Gd2Cr2C3 [C2/m], (31-1) surface by ML-r2SCAN meta-GGA => DFT-r2SCAN CO adsorption energy -1.97 eV
Tl6V3Ni2P3O12F11 [P2_1/c] by ML-r2SCAN+U => estimated VBM–CBM gap 1.58 eV
Sc2TiS2O2 [P4_2cm] by ML-r2SCAN+rVV10 => average linear thermal expansion coefficient at room temperature 8.7 ppm/°C
interface between CuAu(101) and CeO2(111) (fluorite type) by ML-r2SCAN+rVV10 with HSE06 band edges => electron injection barrier 0.86 eV
InxAl1−xN (x = 0.3125)–AlxGa1−xN (x = 0.625) heterointerface, pseudomorphic on ZnO(10−10) by ML-HSE06 + SOC (remark: this method failed a lab check) => conduction-band edge of the second layer above that of the first layer 0.76 eV
lead titanium oxide [I4/m], Al replacing Ti (AlTi) by an ML model of the study of a defect (r2SCAN, against HSE06's band edges, with one trapped carrier's self-interaction removed) (remark: further charges may be stable) => E_form (mid-gap Fermi level, growth conditions favoring the defect) 0.24 eV
VMnAs2 [Pnnm] by ML-HSE06 hybrid DFT => estimated VBM–CBM gap 0.00 eV
TbAsO4 [C2/c] by ML-r2SCAN meta-GGA => compression modulus 141 GPa
Ac2UO6 [Immm], (1 1 0) face, from the bulk band edges by ML-r2SCAN meta-GGA => ionisation energy 5.68 eV
SrMg2 [P6_3/mmc] by ML-r2SCAN meta-GGA => ΔH_f -0.10 eV atom⁻¹
Fe5Cu4Pd10 [P6/mmm] by ML-r2SCAN meta-GGA => plasma energy 4.68 eV
FeTcSn4 [I422], (1 1 0) face by ML-r2SCAN meta-GGA => WF 4.39 eV
RhV3Te8 [C2] by ML-r2SCAN meta-GGA (remark: without LO-TO splitting) => ω_max(Γ) 279 cm-1
K4Mo2O6S2·3H2O [C2/c], (1 1 0) face, from the bulk band edges by ML-r2SCAN meta-GGA => ionisation energy 6.14 eV
CaSnO3/BiScO3 on LaScO3(001) by an ML model of a dielectric-dependent hybrid + SOC (remark: this method failed a lab check) => conduction-band edge of the second layer above that of the first layer 0.41 eV
a-Al0.9Ba0.1O1.45 on top of Ge by ML-r2SCAN with hybrid band edges (remark: a learned potential made the glass; this method failed a lab check) => CBO (insulator minus the semiconductor) 2.84 eV
NbSc on top of a-Al2O3 by ML-r2SCAN meta-GGA (remark: a learned potential made the glass; this method failed a lab check) => effective metal work function 3.49 eV
amorphous SiO2/HfO2 gate stack with 75% V–25% Dy oxide dipole layer by ML-r2SCAN meta-GGA (remark: a learned potential made the glass; this method failed a lab check; the HfO2 is largely crystalline) => shift in threshold voltage -0.215 V
amorphous In2O3-La2O3-GeO2 (molar ratio 66.1:12.5:21.4) by ML-r2SCAN+rVV10 (remark: a learned potential made the glass) => mass density ρ_m 6.51 g/cc
Li in Pt at 800 K by ML-r2SCAN meta-GGA => free energy change per solute atom on segregation from the bulk to grain boundaries 0.03 eV
BaSe2S [P2_1], (0 0 1) face by ML-r2SCAN+rVV10 => ionisation energy 5.08 eV
Y2ScGaS6 [R3] by ML-r2SCAN meta-GGA => electron band mass 0.92 mₑ
monolayer WSi2N4 on HfN(100) by ML-r2SCAN+rVV10 with HSE06 band edges (remark: this method failed a lab check) => electron injection barrier -0.02 eV
LiSc3Se4 [P4/mmm] by ML-HSE06 hybrid DFT => estimated VBM–CBM gap 0.00 eV